Estimates, from a fitted model

For each compound: ML-estimated lattice parameter a [Angstrom]; ML-estimated thermal conductivity k [W/(m K)]; ML-estimated bulk modulus [GPa]; ML-estimated volume per atom [Å^3]; ML-estimated Debye characteristic temperature [kelvins]
TlLu₀.₆Gd₀.₄Se₂ [R3̄m], 4.277 0.9 43 28.1 180
CdGa₂O₃I [I4̄], 7.52 2.2 57 18.75 250
Mg₂CoP₈ [P4/mmm], 6.89 4.4 79 16.86 510
YSiCd [P63mc], 5.266 5.8 79 21.5 340
KRb₂NdCl₆ [Fm3̄m], 10.84 0.9 17 34.4 170
Ba₀.₅₉Sr₀.₄₁Ti₀.₅Zr₀.₅O₃ [I4/mcm], 5.441 2.9 150 13.41 480
SrGe₄Ir₉ [I4/mcm], 7.34 5.6 230 15.48 270
Rb₃Er₂Br₉ [R3̄c], 9.60 0.59 15 34.8 140
CeCu4Au [F-43m], 6.85 18 120 15.56 250
As₂Co₀.₁₉Ni₁.₈₁Sr [I4/mmm], 4.088 14 62 18.36 240
Mn₂.₅Fe₀.₅O₄ [I4₁/amd], 6.86 4.7 170 10.95 480
Tb3Mn3Al2Sn [P-62m], 7.35 2.4 69 21.3 290
La₃MnSb₅ [P6₃/mcm], 9.44 6.4 64 27.8 200
HoPd2Co3 [P6/mmm], 4.733 23 150 15.17 320
Au₀.₉₁Zr₀.₀₉ [Fm3̄m], 7.49 36 150 17.15 160
Gd₃Al₂Co₆ [Im3̄m], 6.93 12 100 16.32 300
BaLu₂MnO₅ [P4/mbm], 8.43 1.9 130 13.84 340
CrAsN [P6̄2m], 5.670 12 180 12.03 550
Tl₂WCl₆ [I4/mmm], 8.90 1.0 20 26.4 140
Mn(HS)2 [P-3m1], 3.994 3.4 22 16.11 270
Sb(BrO₃)₃ [P6₃], 8.17 1.9 23 16.06 220
CNS [P4/nmm], 7.12 4.8 8 18.23 210
SrAg1.84Si2.16 [I4/mmm], 4.393 42 77 20.0 320
SrB₂Ru₃ [P6/mmm], 5.657 16 190 13.74 380
BaO4Sr3 [Fm-3m], 6.058 2.8 90 18.07 370
Ga₃P₀.₉₅As₀.₀₅O₇ [R3m], 8.48 5.6 160 11.01 550
K₄Zn₂BPCl₂O₃ [R32], 7.21 1.1 26 22.6 240
InAgHg₂Te₄ [I4̄2m], 6.44 1.1 38 33.0 150
CoCuH₄W₈S₄N₄ [P4₂/mmc], 6.65 5.1 170 12.97 320
SrCuClS [P4/nmm], 4.168 1.1 54 21.1 290
Hf₀.₅Zr₀.₅Zn₂ [Fd3̄m], 7.73 19 110 16.61 310
N₀.₉₇Ge₀.₀₃Ni [Pm3̄m], 4.434 30 200 9.09 520